{"formula": "Sc₄Co₇Ge₆", "sg": "No. 229", "xc": "ML-r2SCAN", "vibrational free energy (1000 K) [meV/atom]": -330}
{"formula": "Ba4TiSb4", "sg": "P42/nmc", "xc": "ML-r2SCAN+rVV10", "vibrational free energy (1000 K) [meV/atom]": -542}
{"formula": "Mg₃Se₂S", "sg": "No. 139", "xc": "ML-r2SCAN+rVV10", "vibrational free energy (1000 K) [meV/atom]": -359}
{"formula": "SnSeO₄", "sg": "No. 62", "xc": "ML-r2SCAN+rVV10", "vibrational free energy (1000 K) [meV/atom]": -251}
{"formula": "Nd₂Ce₂O₇", "sg": "No. 227", "xc": "ML-r2SCAN", "vibrational free energy (1000 K) [meV/atom]": -279}
{"formula": "Nd₃RuO₇", "sg": "No. 20", "xc": "ML-r2SCAN", "vibrational free energy (1000 K) [meV/atom]": -254}
{"formula": "K₆CrF₁₂", "sg": "No. 148", "xc": "ML-r2SCAN", "vibrational free energy (1000 K) [meV/atom]": -352}
{"formula": "Ag₂In₂Te₃S", "sg": "No. 5", "xc": "ML-r2SCAN+rVV10", "vibrational free energy (1000 K) [meV/atom]": -520}
{"formula": "Nb₂O₃", "sg": "No. 15", "xc": "ML-r2SCAN+U", "vibrational free energy (1000 K) [meV/atom]": -185}
{"formula": "TiZnBi", "sg": "No. 139", "xc": "ML-r2SCAN", "vibrational free energy (1000 K) [meV/atom]": -449}
{"formula": "YCuZnAs₂", "sg": "No. 156", "xc": "ML-r2SCAN", "vibrational free energy (1000 K) [meV/atom]": -433}
{"formula": "BaMg2Pd", "sg": "Cmcm", "xc": "ML-r2SCAN", "vibrational free energy (1000 K) [meV/atom]": -466}